tetragonal Sr₂Rh₄GeSb₃ (space group P4̄m2) / ML-r²SCAN / ε_2 at 1.25 eV excluding the intraband (Drude) term 23.6
trigonal InGe₂S (space group P3̄m1) / ML-r²SCAN / vibrational free energy F_vib at T = 200 K 7.9 meV atom⁻¹